Calculated results with some random noise added

monoclinic HfO2 in P21/c, yttrium in place of one hafnium atom next to a copper interstitial / approximate HSE06 / binding energy (positive if they attract) (Y_Hf(-1) + Cu_i(-1) → Y_Hf–Cu_i(-2)) -0.15 eV
sapphire (Al2O3), Mg at an Al site beside C at an O site / approximate HSE06 / complex binding energy, C_O(+1) + Mg_Al(-1) → C_O–Mg_Al(0) 0.61 eV
wurtzite AlN in P63mc, Mg on the Al site beside a Li_Al substitution / approximate HSE06 / binding energy when E_F lies at mid-gap -1.25 eV
β-Ga2O3, Sn on Ga's site next to interstitial H / approximate HSE06 / energy gain upon Sn_Ga(+1) + H_i(+1) → Sn_Ga–H_i(+2) -0.45 eV
4H-SiC in P63mc, B_Si substitution next to a C_i interstitial / approximate HSE06 / energy gain upon B_Si(-1) + C_i(+2) → B_Si–C_i(+1) 3.79 eV
zinc-blende InP, N on P's site next to O on P's site / approximate HSE06 / binding energy (positive if they attract) (N_P(0) + O_P(0) + e⁻ → N_P–O_P(-1)) 0.05 eV
diamond, Mg on C's site next to Sn on C's site / approximate HSE06 / binding energy (positive if they attract) (Fermi level at mid-gap) 4.75 eV
monoclinic ZrO2 in P21/c, first-neighbour pair formed by Mg occupying one Zr site and substitutional Ti on the Zr site / approximate HSE06 / defect-pair binding energy for Mg_Zr(-2) + Ti_Zr(-1) → Mg_Zr–Ti_Zr(-3) -0.38 eV
diamond cubic Si, nearest-neighbour configuration of an interstitial O atom and the C-on-Si substitution / approximate HSE06 / binding energy (positive if they attract) (C_Si(0) + O_i(0) → C_Si–O_i(0)) 0.49 eV
α-GaN, As at a site normally held by N next to a single H interstitial / approximate HSE06 / binding energy with pair and constituents neutral 0.31 eV
SiGe, ordered as zinc blende (the real alloy is random), extra H atom between lattice sites directly beside a vacant Ge site / approximate HSE06 (remark: v_Ge–H_i(-1) can rearrange into a lower defect; v_Ge(-1) can rearrange into a lower defect) / pair binding energy for a Fermi level at mid-gap 2.02 eV
zinc-blende GaAs, O on the As sublattice directly beside interstitial H / approximate HSE06 / pair binding energy (O_As(+1) + H_i(-1) → O_As–H_i(0)) 2.11 eV
2H-MoS2 in P63/mmc, N_S-H_i pair / approximate HSE06 / Fermi-level-dependent binding energy at mid-gap 2.44 eV
bixbyite In2O3, N substituting for O next to a single F atom replacing O / approximate HSE06 (remark: F_O–N_O(+5) may not be converged) / reaction energy gain for F_O(+1) + N_O(+4) → F_O–N_O(+5) -1.05 eV
rhombohedral LaAlO3, V_O-V_O complex / approximate HSE06 / reaction energy gain for v_O(+2) + v_O(+2) → v_O–v_O(+4) 0.03 eV
HfZrO4 in Pc, extra H atom between lattice sites immediately neighbouring Ga at a site normally held by Hf, an ordered alloy / approximate HSE06 / Fermi-level-dependent binding energy at mid-gap 0.75 eV
cubic Sc2O3, Sc vacancy as a nearest neighbour of a single Zr atom replacing Sc / approximate HSE06 / binding energy of the neutral pair 3.67 eV
alpha-quartz SiO2 in P3221, oxygen atom at an interstitial site beside a Ge_Si substitution / approximate HSE06 / binding energy of the neutral pair -0.12 eV
diamond-cubic Ge, nearest-neighbour configuration of one S atom in place of a host Ge atom and an extra F atom between lattice sites / approximate HSE06 / neutral complex dissociation energy 1 eV
tetragonal rutile SnO2, 1NN complex of substitutional In on the Sn site with substitutional Zn on the Sn site / approximate HSE06 / binding energy (positive if they attract) (In_Sn(-1) + Zn_Sn(-2) → In_Sn–Zn_Sn(-3)) -0.94 eV
zinc-blende ZnSe in F-43m, complex of a single H interstitial and the N_Se substitutional defect at nearest-neighbour separation / approximate HSE06 / binding energy, neutral complex from neutral partners 4.8 eV
rock-salt MgO, B on Mg's site next to B on Mg's site / approximate HSE06 / neutral-state association energy 4.71 eV
tungstenite (WS2) in P63/mmc, vacant S site with a single Cl atom replacing S as its nearest neighbour / approximate HSE06 / energy gain upon Cl_S(0) + v_S(-1) → Cl_S–v_S(-1) 1.12 eV
wurtzite ZnO in P63mc, silver atom occupying a zinc site next to interstitial lithium / approximate HSE06 / binding energy evaluated at mid-gap 1.23 eV